ML-DFT (r2SCAN) gives Mg₂ScGe₂As₅O₁₉ in #12 (at 300 kelvin) a κ_lat without phonon-isotope scattering of 5 W/m·K.
ML-r²SCAN+rVV10 predicts that Na₄MgMoO₆ in #6 has a bulk modulus B of 88 GPa.
ML-DFT (r2SCAN) predicts that PbAc₂S₄ in #122 has a bulk modulus B of 62 GPa.
ML-DFT (r2SCAN) predicts that the (110) surface of Rh2InPb3 in Fmm2 has a r²SCAN adsorption energy of H of -0.4 eV.
ML-r²SCAN, quasi-harmonic to first order predicts that SrTaN₂ in #166 has an average linear CTE at room temperature (r2SCAN) of 11 ×10⁻⁶ K⁻¹.
ML-r²SCAN+rVV10 gives As₁₈Ge₁₂Se₄₇Te₂₃ glass (remark: a learned potential made the glass) a formation energy E_f of 0.0 eV per atom.
ML-hybrid DFT (HSE06) predicts that NaLuTi₂MoO₉ in #2 has an effective mass (holes) of 5 m_0.
ML-hybrid DFT (HSE06) predicts that CsAgZnSiO₄ in #82 has a predicted bandgap energy of 3.2 eV.
ML-DFT (r2SCAN) gives amorphous Ti87Zr13 oxide (remark: a learned potential made the glass) a static relative permittivity ε_r of 31.
ML-r²SCAN+rVV10 gives hexagonal CuS(0001) grown on hexagonal Ta₄AlC₃(0001) (remark: this method failed a lab check) a work of separation of 3.9 J m-2.
ML-HSE06 with spin–orbit coupling gives Hg0.625Mg0.375Se/In0.9375Al0.0625As0.75P0.25 on In0.25Al0.75As(001) (remark: this method failed a lab check) a valence band offset ΔE_v (positive if lower in the second layer) of -0.5 eV.
ML-DFT (r2SCAN) predicts that a TiCu₂Al/GaSb(110) Schottky junction has an interfacial energy of 0.9 J m-2.
ML-DFT (r2SCAN) gives the (311) surface plane of CrSi₃ in #69 an electron work function of 4.5 eV.
ML-r²SCAN+rVV10 predicts that Th2ZrO3F6 in Cmcm (temperature: 300) has a mean κ_lat at room temperature with no phonon–isotope scattering (r2SCAN phonon BTE) of 3 W/m·K.
ML-r²SCAN+U gives Al₂GaCuSe₂O₁₁ in #2 a predicted bandgap energy of 0.8 eV.
ML-DFT (r2SCAN) predicts that K2Y3Mn2Cu17Pb6S22 in P-1 (remark: without LO-TO splitting) has a highest phonon wavenumber at q = 0 (without LO–TO splitting) of 350 cm-1.
ML-DFT (r2SCAN) predicts that BaNd₂Te₄S₁₁O₂ in #2 has an effective mass (holes) of 1.6 m_0.
ML-r²SCAN+rVV10 gives cubic antiperovskite K₃AuO(110) grown on cubic PbSe(110) (remark: this method failed a lab check) a work of separation of 0.6 J m-2.
ML-r²SCAN with HSE06 band edges predicts that a hydrogen interstitial defect in zirconium(IV) fluoride in #14 (remark: further charges may be stable) has a charge-state transition level (+/0) referenced to the VBM of 6.4 eV.
ML-DFT (r2SCAN) predicts that amorphous Si95Sc5 oxynitride with 27% N (remark: a learned potential made the glass) has an energy of formation of -2.3 eV per atom.
ML-DFT (r2SCAN) predicts that the (121) surface plane of GdMgGaO₄ in #62 has an IP of 6.0 eV.
ML-r²SCAN+rVV10 with HSE06 band edges predicts that Ta(110) on top of Sc₂O₃(110) has an n-type barrier height of 1.5 eV.
ML-DFT (r2SCAN) gives Y₃Pd₄Al₇ in #12 a predicted bandgap energy of 0.0 eV.
ML-DFT (r2SCAN) predicts that Ti₅HfGe₁₂ in #22 has a predicted bandgap energy of 0.0 eV.
ML-DFT (r2SCAN) gives a neutral O vacancy in Ba3Pb2ThO9 in P-3m1 (O-rich) a ΔE_f of 2.1 eV.
ML-hybrid DFT (HSE06) predicts that boron arsenate in #82 has a predicted bandgap energy of 7.0 eV.
ML-r²SCAN+U predicts that copper silicofluoride in #148 (at 300 kelvin) has a κ_lat without phonon-isotope scattering of 5 W/m·K.
ML-DFT (r2SCAN) predicts that Y₂Ni₄GaSi₃ in #115 has a formation enthalpy of -0.8 eV per atom.
ML-hybrid DFT (HSE06) predicts that scandium oxide fluoride in #70 has a predicted bandgap energy of 6.4 eV.
ML-HSE06, on the structure from r²SCAN+U gives LuVRuO6 in P3 a high-frequency dielectric constant of 6.3.
ML-r²SCAN+rVV10 predicts that Fd-3m PrPt2(110) on P21/m HfSe3(001) (remark: this method failed a lab check) has a work of separation of 1.7 J m-2.
ML-DFT (r2SCAN) gives a neutral rhodium monovacancy in GdZn₈In₂Rh₃ in #194 (under rhodium-rich conditions) a ΔE_f of 1.6 eV.